Substitutional Li on the Sr site (Li_{Sr}) in CuSrTeF (space group No. 129) was studied in ML-r2SCAN with HSE06 band edges (remark: further charges may be stable), where its (-/0) level relative to the valence band maximum equals 0.06 eV.

A missing Se atom (v_{Se}) in MgSe (space group No. 160) was studied in ML-HSE (remark: further charges may be stable), where its (-/0) level relative to the valence band maximum equals 3.76 eV.

Within ML-HSE, a missing As atom (v_{As}) in ordered MgSn0.5Ge0.5As2 (space group No. 82) (remark: further charges may be stable) is found to have a (-/0) level relative to the valence band maximum of 0.81 eV.

Substitutional Mg on the Sc site (Mg_{Sc}) in ScBiTe3 (space group No. 160) was studied in ML-HSE (remark: further charges may be stable), where its (-/0) level relative to the valence band maximum equals 0.01 eV.